compound & space group & system & method & remark & result \\
\hline
CdSiAs$_{2}$ (cadmium silicon arsenide) & No. 122 & Eu substituting for Cd ($\mathrm{Eu_{Cd}}$) & ML-r²SCAN with HSE06 band edges & further charges may be stable & E(1+/0) - E$_{VBM}$ 0.29 eV \\
TiAl$_{3}$(101) [I4/mmm]/WO$_{3}$(001) [P4/nmm] contact & - & - & ML-r²SCAN+rVV10 with HSE06 band edges & this method failed a lab check & n-type barrier height -0.93 eV \\
Cs2RbInBi2 & P-1 & - & ML-r²SCAN+rVV10 & - & predicted E$_{g}$ 0.35 eV \\
Zr$_{8}$GeSi$_{7}$ & No. 5 & Zr_Ge + Ge_Zr antisite pair, charge: 0 & ML-r²SCAN & - & swap energy ΔE$_{swap}$ for two nearby atoms 3.94 eV \\